Rough figures, taken from calculations and perturbed at random

[approximate HSE06] c-boron arsenide, vacancy-H pair (V(As)–H(i)) (remark: v_As–H_i(0) can rearrange into a lower defect; v_As–H_i(-1) can rearrange into a lower defect; v_As–H_i can rearrange into a lower defect): transition level above valence band (0/-1) = 1.11 eV
[approximate HSE06] rhombohedral lanthanum aluminate, N-N pair (NO–NO): binding energy (positive if they attract) (N_O(0) + N_O(+3) → N_O–N_O(+3)) = 3.67 eV
[approximate HSE06] silicon, Pt-C pair (Pt(Si)–C(i)) (remark: Pt_Si–C_i can rearrange into a lower defect; at or just beyond a band edge in HSE06): transition level above valence band (-1/-2) = 1.59 eV
[approximate r2SCAN] germanium, N hopping between interstitial positions, 1- charge state (remark: At the lowest form or the saddle a carrier is only weakly bound, and spreads over much of the supercell): migration barrier (in all three dimensions) = 0.79 eV